Formula  Symmetry  Case  Functional  Remark  Result
PbIn2O4  P21  -  ML-HSE06  -  estimated electronic band gap 3.23 eV
LiPd2K  I4/mmm, No. 139  (102) surface plane  an ML model of the study of adsorption in HSE06+D4 (starting from r²SCAN+rVV10's structures)  -  HSE06-D4 adsorption energy of CO -2.06 eV
Sr3Pd4Zn4  Immm, No. 71  -  ML-r2SCAN  -  incompressibility 65 GPa
film of BaSi6 on Si(001)  -  -  ML-r²SCAN with HSE06 band edges  this method failed a lab check  n-type barrier height 0.59 eV
Zn2MgMn(PO4)2  P21/m, No. 11  (10-2) surface plane  ML-r²SCAN+U  -  ionization potential 5.83 eV
Ca2GaMo3O8  I4/mmm  -  ML-r²SCAN+U  -  G-modulus 40.5 GPa
ML h-BN on a ZrSiSe electrode  -  -  ML-r²SCAN+rVV10 with HSE06 band edges  this method failed a lab check  n-type barrier height 3.78 eV
MgAs2  I4122, No. 98  point defect Ge_As  ML-HSE06  further charges may be stable  (0/−) defect level above the top of the valence band 0.59 eV